ML-r2SCAN gives the (211) Sc8SbS4 surface [I4/m] a work function of 3.18 eV. ML-r2SCAN+rVV10 gives amorphous Si45Al28B27 oxynitride with 36% N (remark: a learned potential made the glass) a Young's modulus of 123 GPa. ML-r2SCAN+rVV10 gives a-In-Sn-Al-O (cation ratio In:Sn:Al = 62:28:10) (remark: a learned potential made the glass) a Young's modulus of 116 GPa. ML-r2SCAN predicts that the (010) surface of Sr4Cu3O6(O2) [Cmcm] has a surface energy of 0.66 J/m2. ML-r2SCAN gives the (31-1) GeZr2O surface [C2/c] a work function of 3.52 eV. ML-r2SCAN predicts that LaRu2Ge2 [I4/mmm] (remark: without LO-TO splitting) has a top optical phonon of 274 cm-1. ML-r2SCAN+rVV10 predicts that amorphous silicon-arsenic-selenium (13 at.% Si, 19 at.% As and 68 at.% Se) (remark: a learned potential made the glass) has a Young's modulus of 12.8 GPa. ML-r2SCAN+rVV10 predicts that ordered Al1.75Ga0.25Te3 [R3m] has an estimated band gap of 0.79 eV. ML-HSE06 predicts that a sulfur monovacancy in SnS3 [P-421m] (remark: further charges may be stable) has a transition level above valence band (0/-1) of 1.19 eV. ML-r2SCAN+rVV10 predicts that rock-salt PaN(111) on orthorhombic BaGeO3(001) (remark: this method failed a lab check) has a work of separation of 1.54 J/m². ML-r2SCAN+rVV10 with HSE06 band edges gives R-3m NaErS2(0001) on P-3m1 La2O3(0001) (remark: 4f levels left out) a valence offset (film less substrate) of 1.60 eV. ML-r2SCAN and r2SCAN+rVV10 gives bismuth oxysulphide [I4/mmm] a static permittivity of 127. ML-r2SCAN gives CsLi2AlH6 [P-1] a hole mass of 1.45 m_e. ML-r2SCAN+rVV10 predicts that amorphous Sn33In30Mg27Ge10 oxide (remark: a learned potential made the glass) has a formation energy of -2.02 eV/atom. ML-r2SCAN predicts that Sc4Ni12BC [Pmmn] has a shear modulus of 67 GPa. an ML model of a learned potential predicts that a-Si27.6Y11.3O39.1N22 has a density of 3.49 g/cm³.